A fitted model's guesses (not simulated directly).

- Sr5Ti4P4W11O53 in Cmmm: ML-r²SCAN+U elastic constant (C12) 69 GPa
- Ca2Pd4Ga3Sn in P-4m2: ML-r²SCAN least unscreened plasma energy over polarisations 3.72 eV
- Zr5RuSb3 in P6_3/mcm: ML-r²SCAN permittivity at 633 nm (ε2) 22.1
- YSr5Zn4 in P4/mmm: ML-r²SCAN Poisson ratio 0.220